Estimated by a model fitted to DFT

surrogate HSE run on 2H-tungsten disulfide, Cr–Nb defect pair (Cr_i–Nb_W) (remark: shallow levels aren't counted) finished: trap level E_t − E_v (0/1+) = 1.15 eV
ML-HSE run on rutile titanium dioxide, Ta–B defect pair (Ta_Ti–B_Ti) (remark: shallow levels aren't counted) finished: trap level E_t − E_v (1+/2+) = 0.37 eV
ML-predicted HSE run on 4H-silicon carbide, substitutional vanadium impurity at the Si site next to a substitutional vanadium impurity at the Si site (remark: shallow levels aren't counted) finished: trap level E_t − E_v (0/1+) = 0.93 eV
estimated HSE run on α-alumina (space group R-3c, rhombohedral), P–Ca defect pair (P_O–Ca_Al) (remark: shallow levels aren't counted) finished: trap level E_t − E_v (0/2+) = 2.73 eV
estimated HSE run on 2H-tungsten diselenide, Co–Ga defect pair (Co_i–Ga_Se) (remark: shallow levels aren't counted) finished: trap level E_t − E_v (0/1+) = 0.18 eV
ML-estimated HSE run on h-boron nitride, Cu–Ba defect pair (Cu_i–Ba_B) (remark: shallow levels aren't counted) finished: trap level E_t − E_v (1−/0) = 5.35 eV
surrogate HSE run on monoclinic ZrO2 (space group P21/c), vacancy of Zr next to interstitial N (remark: shallow levels aren't counted) finished: trap level E_t − E_v (1−/1+) = 1.87 eV
ML-estimated HSE run on C-type yttrium oxide, H–As defect pair (H_i–As_Y) (remark: shallow levels aren't counted) finished: trap level E_t − E_v (1+/3+) = 2.37 eV
surrogate HSE run on hexagonal lanthanum oxide (space group P-3m1, trigonal), Cr–Hf defect pair (Cr_i–Hf_La) (remark: shallow levels aren't counted) finished: trap level E_t − E_v (1−/0) = 4.75 eV
ML-estimated HSE run on diamond (carbon), Cu–Ga defect pair (Cu_i–Ga_C) (remark: shallow levels aren't counted) finished: trap level E_t − E_v (0/1+) = 0.31 eV
surrogate HSE run on rutile tin dioxide, Mo–Br defect pair (Mo_Sn–Br_O) (remark: shallow levels aren't counted) finished: trap level E_t − E_v (2+/3+) = 1.57 eV
ML-predicted HSE run on HfO2 (space group Pca21), Ni on Hf's site next to Sc on Hf's site (remark: shallow levels aren't counted) finished: trap level E_t − E_v (0/1+) = 0.85 eV
ML-predicted HSE run on zircon (ZrSiO4), Fe–Cd defect pair (Fe_i–Cd_Zr) (remark: shallow levels aren't counted) finished: trap level E_t − E_v (1−/0) = 3.46 eV
surrogate HSE run on HfZrO4 (space group Pc), P on O's site next to interstitial O, an ordered alloy (remark: shallow levels aren't counted) finished: trap level E_t − E_v (3+/5+) = 1.82 eV
ML-estimated HSE run on InGaZnO4 (space group P2/m), B on In's site next to Y on Ga's site, an ordered alloy (remark: shallow levels aren't counted) finished: trap level E_t − E_v (0/1+) = 0.5 eV
ML-predicted HSE run on diamond-cubic germanium, Be–S defect pair (Be_i–S_Ge) (remark: shallow levels aren't counted) finished: trap level E_t − E_v (0/2+) = 0.35 eV
ML-HSE run on sinoite (disilicon dinitride oxide), Ni–Fe defect pair (Ni_i–Fe_Si) (remark: shallow levels aren't counted) finished: trap level E_t − E_v (2−/1−) = 4.71 eV
ML-estimated HSE run on beta-silicon nitride, Zn–Sn defect pair (Zn_Si–Sn_Si) (remark: shallow levels aren't counted) finished: trap level E_t − E_v (2−/1−) = 1.6 eV
estimated HSE run on wurtzite gallium nitride (space group P6_3mc, hexagonal), Te–F defect pair (Te_N–F_N) (remark: shallow levels aren't counted) finished: trap level E_t − E_v (1+/3+) = 1.91 eV
surrogate HSE run on bixbyite indium oxide, O–S defect pair (O_i–S_O) (remark: shallow levels aren't counted) finished: trap level E_t − E_v (2+/5+) = 0.91 eV
estimated HSE run on wurtzite aluminum nitride (space group P6_3mc, hexagonal), Cr–Mn defect pair (Cr_i–Mn_Al) (remark: shallow levels aren't counted) finished: trap level E_t − E_v (1−/0) = 4.61 eV
ML-predicted HSE run on cubic zinc telluride, Mn–C defect pair (Mn_i–C_Te) (remark: shallow levels aren't counted) finished: trap level E_t − E_v (1−/0) = 1 eV
ML-HSE run on α-quartz silica (space group P3_221, trigonal), Y–S defect pair (Y_Si–S_O) (remark: shallow levels aren't counted) finished: trap level E_t − E_v (3+/4+) = 0.33 eV
estimated HSE run on CuAu-I ordered InGaAs2, Zr–Sb defect pair (Zr_Ga–Sb_Ga), ordered alloy (remark: shallow levels aren't counted) finished: trap level E_t − E_v (2+/3+) = 0.51 eV
surrogate HSE run on magnesium oxide (MgO) (space group Fm-3m, cubic), Cd–Be defect pair (Cd_Mg–Be_Mg) (remark: shallow levels aren't counted) finished: trap level E_t − E_v (1+/2+) = 0.11 eV
ML-estimated HSE run on zincblende aluminum arsenide, Li–Te defect pair (Li_i–Te_As) (remark: shallow levels aren't counted) finished: trap level E_t − E_v (0/2+) = 1.94 eV
surrogate HSE run on zincblende SiGe, H–Nb defect pair (H_i–Nb_Si), ordered alloy (remark: shallow levels aren't counted) finished: trap level E_t − E_v (1−/0) = 0.87 eV
ML-predicted HSE run on cubic BAs (space group F-43m), Mn on B's site next to Nb on B's site (remark: shallow levels aren't counted) finished: trap level E_t − E_v (1+/2+) = 0.48 eV
ML-estimated HSE run on ZnO, complex formed by substitutional B on the Zn site and substitutional Te on the O site (remark: shallow levels aren't counted) finished: trap level E_t − E_v (2+/3+) = 0.07 eV
surrogate HSE run on β-gallium oxide (space group C2/m, monoclinic), C–Ag defect pair (C_O–Ag_Ga) (remark: shallow levels aren't counted) finished: trap level E_t − E_v (0/2+) = 3.05 eV
surrogate HSE run on hafnium silicate (HfSiO4) (space group I4_1/amd, tetragonal), La–Ge defect pair (La_Hf–Ge_Hf) (remark: shallow levels aren't counted) finished: trap level E_t − E_v (0/1+) = 0.21 eV
ML-HSE run on zincblende gallium arsenide (space group F-43m, cubic), In–As defect pair (In_Ga–As_Ga) (remark: shallow levels aren't counted) finished: trap level E_t − E_v (0/1+) = 0.81 eV